formula, theory, remark, result
junction between Ba0.5Ca0.5Zr0.25Sn0.75O3 and LaScO3 (substrate: BaGeO3(001)), an ML model of a dielectric-dependent hybrid + SOC, this method failed a lab check, conduction band offset of LaScO3 with respect to Ba0.5Ca0.5Zr0.25Sn0.75O3 1.5 eV
BiScO3/Ba0.5Sr0.5Zr0.75Sn0.25O3 on KTaO3(001), an ML model of a dielectric-dependent hybrid + SOC, this method failed a lab check, conduction band offset of Ba0.5Sr0.5Zr0.75Sn0.25O3 with respect to BiScO3 1.3 eV
NaTa0.25Sb0.75O3/Ba0.5Pb0.5TiO3 on K0.5Ag0.5TaO3(001), an ML model of a dielectric-dependent hybrid + SOC, this method failed a lab check, conduction band offset of Ba0.5Pb0.5TiO3 with respect to NaTa0.25Sb0.75O3 0.2 eV
La0.5Bi0.5Al0.75In0.25O3/KTaO3 on La0.5Y0.5ScO3(001), an ML model of a dielectric-dependent hybrid + SOC, this method failed a lab check, conduction band offset of KTaO3 with respect to La0.5Bi0.5Al0.75In0.25O3 -0.9 eV